The numbers that follow are not calculations or measurements: all are machine-learned estimates of what the specified method would give. Some random noise has been added.

[estimated HSE06] The binding energy for P substituting for O adjacent to Pd at a site normally held by Si in zircon, ZrSiO4 (remark: all defects neutral) is 6.28 eV.
The estimated HSE06 functional places the complex binding energy (sum of the two neutral formation energies minus that of the neutral pair) for the nearest-neighbour configuration of the Au_C substitutional defect and a single O atom replacing C in C at 6.1 eV.
Here the binding energy (cost of moving the two defects far apart, all species neutral) for a defect pair in zinc-blende ZnS with substitutional Sb on the S site next to Sn occupying one Zn site is given by estimated HSE06 as 3.9 eV.
The pairwise binding energy obtained with estimated HSE06 for interstitial Ti and Sn substituting for Hf in adjacent positions in the polar orthorhombic HfO2 lattice (remark: all defects neutral) is 1.3 eV.
The pair binding energy (neutral charge states, negative if unbound) for one Sn atom in place of a host Ti atom next to substitutional Zr on the Ti site in TiO2 (I41/amd), according to estimated HSE06, is -0.1 eV.
Density functional theory with estimated HSE06 puts the pairwise binding energy for the 1NN complex of Zn substituting for Ge with an extra Hf atom between lattice sites in quartz-type GeO2 (remark: all defects neutral) at 7.1 eV.
If you need the defect binding energy (pair and separate parts all uncharged, positive means bound) for a defect pair in AlAs (F-43m) with a single Au interstitial next to O occupying one As site, estimated HSE06 gives 2.12 eV.
Estimated HSE06 puts the binding energy (cost of moving the two defects far apart, all species neutral) for fluorite CeO2 containing the Pt_i defect and an interstitial Au atom as nearest neighbours at about 2.2 eV.
If estimated HSE06 is used for the Hf interstitial as a nearest neighbour of Ca at a site normally held by Ga in InGaAs2 (P-4m2), the resulting binding energy (separated minus paired, all defects neutral) is 1.7 eV.
